Surrogate-model predictions

* P3_121 GeO2(10-10)/Pnma LaBO3(011) interface: ML-r²SCAN+rVV10 W_sep 1.84 J m⁻²
* I4/mcm Ta2B(001) on Pm-3m SrZrO3(100): ML-r²SCAN+rVV10 (remark: this method failed a lab check: work of separation) W_sep 2.73 J m⁻²
* P6_3/mmc Zr2InN(0001)/Pm-3m SrTl(111) interface: ML-r²SCAN+rVV10 W_sep 2.49 J m⁻²
* Fm-3m CaSe(100)/R-3m Ba2PCl(10-14) interface: ML-r²SCAN+rVV10 W_sep 0.5 J m⁻²
* F-43m Li2AgSb(110)/Fm-3m KBr(110) interface: ML-r²SCAN+rVV10 W_sep 0.61 J m⁻²
* Im-3m Cs(110)/P6_322 Ni3N(10-11) interface: ML-r²SCAN+rVV10 W_sep 1.25 J m⁻²
* R-3m Pt3Te4(0001)/P2_12_12 Pd7Se4(010) interface: ML-r²SCAN+rVV10 W_sep 1.25 J m⁻²
* Fm-3m NiSi2(111)/Fd-3m LaPt2(111) interface: ML-r²SCAN+rVV10 W_sep 2.76 J m⁻²
* Fm-3m Ag(110) on Fm-3m YN(100): ML-r²SCAN+rVV10 (remark: this method failed a lab check: work of separation) W_sep 1.1 J m⁻²
* Pm-3m MgAu(110)/Pm-3m HfRu(100) interface: ML-r²SCAN+rVV10 W_sep 3.03 J m⁻²
* Fd-3m NdMg2(110)/I-42d AgAlTe2(110) interface: ML-r²SCAN+rVV10 (remark: this method failed a lab check: work of separation) W_sep 1.56 J m⁻²
* Pnma PbCl2(001) on R-3m CdCl2(0001): ML-r²SCAN+rVV10 W_sep 0.21 J m⁻²
* R-3m PdCoO2(01-12)/Pnma Ni2Si(100) interface: ML-r²SCAN+rVV10 W_sep 2.31 J m⁻²
* Fm-3m LiBr(110) on P-43m Cu3VS4(110): ML-r²SCAN+rVV10 W_sep 0.67 J m⁻²
* I4/mcm Ta2Ni(110) on Pc Ag2ZnSiO4(010): ML-r²SCAN+rVV10 (remark: this method failed a lab check: work of separation) W_sep 3.51 J m⁻²
* Fm-3m VN(100)/Cmc2_1 BaZnF4(010) interface: ML-r²SCAN+rVV10 (remark: this method failed a lab check: work of separation) W_sep 0.7 J m⁻²